Surrogate-model predictions

Task: estimate the surrogate r2SCAN+rVV10 result for P-3m1 HfTe2(0001) on P63/mmc C(0001).
Answer: ideal work of separation 0.4 J m-2